Surrogate-model predictions

Im-3m W(110) on P21/c ZrO2(110) / surrogate r²SCAN+rVV10 (remark: this method failed a lab check: work of separation) / work of separation 1.97 J/m²
CoGa (110) (Pm-3m)/KErS2 (0001) (R-3m) interface / surrogate r²SCAN+rVV10 (remark: this method failed a lab check: work of separation) / work of separation 0.37 J/m²
Fe (100) (Im-3m)/Sr (10-11) (P63/mmc) interface / surrogate r²SCAN+rVV10 / work of separation 1.78 J/m²
Ta (100) (Im-3m)/ZrIr3 (100) (Pm-3m) interface / surrogate r²SCAN+rVV10 / work of separation 6.05 J/m²
TaC (100) (Fm-3m)/TbPO4 (110) (I41/amd) interface / surrogate r²SCAN+rVV10 (remark: this method failed a lab check: work of separation) / work of separation 0.89 J/m²
Cmcm ZrTe5(010) on C2/m Ga4GeO8(001) / surrogate r²SCAN+rVV10 (remark: this method failed a lab check: work of separation) / work of separation 0.26 J/m²
Nb3Au (110) (Pm-3n)/YbIn (110) (Pm-3m) interface / surrogate r²SCAN+rVV10 / work of separation 3.04 J/m²
SrSn (001) (Cmcm)/YCuS2 (100) (Pnma) interface / surrogate r²SCAN+rVV10 (remark: this method failed a lab check: work of separation) / work of separation 0.67 J/m²
Al (110) (Fm-3m)/La2O2Te (102) (I4/mmm) interface / surrogate r²SCAN+rVV10 (remark: this method failed a lab check: work of separation) / work of separation 0.72 J/m²
Pnma PbBr2(100) on Fd-3m Ge(110) / surrogate r²SCAN+rVV10 / work of separation 0.52 J/m²
DyH2 (110) (Fm-3m)/HfW2 (111) (Fd-3m) interface / surrogate r²SCAN+rVV10 / work of separation 2.85 J/m²
LaMg (110) (Pm-3m)/InGaN2 (010) (Pmc21) [wurtzite (10-10)] interface / surrogate r²SCAN+rVV10 (remark: this method failed a lab check: work of separation) / work of separation 3.07 J/m²
RuAl (111) (Pm-3m)/Ni2Ge (101) (Pnma) interface / surrogate r²SCAN+rVV10 / work of separation 4.25 J/m²
P63/mmc Ti3Al(0001) on R-3 MgPdF6(0001) / surrogate r²SCAN+rVV10 (remark: this method failed a lab check: work of separation) / work of separation 7.77 J/m²
MnPd (110) (P4/mmm)/Ca3AsN (100) (Pnma) interface / surrogate r²SCAN+rVV10 (remark: this method failed a lab check: work of separation) / work of separation 1.27 J/m²
WC (11-20) (P-6m2)/CuBr (110) (F-43m) interface / surrogate r²SCAN+rVV10 (remark: this method failed a lab check: work of separation) / work of separation 1.69 J/m²
P6/mmm SrAg5(0001) on Pm-3m ScRh3(111) / surrogate r²SCAN+rVV10 / work of separation 2.77 J/m²
OsAl2 (001) (I4/mmm)/ThSe2 (100) (Pnma) interface / surrogate r²SCAN+rVV10 / work of separation 0.99 J/m²
Ti5Si4 (101) (P41212)/Li3Sb (110) (Fm-3m) interface / surrogate r²SCAN+rVV10 (remark: this method failed a lab check: work of separation) / work of separation 1.56 J/m²
Bi4Se3 (0001) (R-3m)/ZrGe (010) (Pnma) interface / surrogate r²SCAN+rVV10 / work of separation 1.36 J/m²
N-terminated Ta2N (0001) with an AgMg (110) overlayer / surrogate r²SCAN+rVV10 (remark: this method has passed no lab check, and failed one on pairs that react) / work of separation 1.93 J/m²
MgMoN2 (10-12) (P63/mmc)/CuAlO2 (10-10) (P63/mmc) interface / surrogate r²SCAN+rVV10 / work of separation 1.65 J/m²
LaSn3 (110) (Pm-3m)/ZnSiAs2 (110) (I-42d) interface / surrogate r²SCAN+rVV10 (remark: this method failed a lab check: work of separation) / work of separation 1.07 J/m²
Ti2AlC (0001) (P63/mmc)/LaPb3 (111) (Pm-3m) interface / surrogate r²SCAN+rVV10 / work of separation 2.76 J/m²
Ru (0001) (P63/mmc)/La10Si8O3 (10-10) (P6/mmm) interface / surrogate r²SCAN+rVV10 / work of separation 3.42 J/m²
Nb2C (01−11) with a Ni (111) overlayer / surrogate r²SCAN+rVV10 (remark: this method has passed no lab check, and failed one on pairs that react) / work of separation 4.02 J/m²
CaSnO3 (001) with a Ga (010) overlayer / surrogate r²SCAN+rVV10 (remark: this method failed a lab check: a work of adhesion's change between two substrates) / work of separation 1.52 J/m²
PtGe2 (010) (Pnnm)/BaMoO4 (001) (I41/a) interface / surrogate r²SCAN+rVV10 (remark: this method failed a lab check: work of separation) / work of separation 0.47 J/m²
Ga2O3 (01-12) (R-3c)/CdP2 (010) (Pna21) interface / surrogate r²SCAN+rVV10 / work of separation 0.8 J/m²
Pd (100) (Fm-3m)/LaPd3 (100) (Pm-3m) interface / surrogate r²SCAN+rVV10 / work of separation 3.55 J/m²
NdTe (100) (Fm-3m)/Cu3Au (111) (Pm-3m) interface / surrogate r²SCAN+rVV10 / work of separation 1.52 J/m²
Pd7Se2 (10-1) (P21/c)/CaO (100) (Fm-3m) interface / surrogate r²SCAN+rVV10 (remark: this method failed a lab check: work of separation) / work of separation 1 J/m²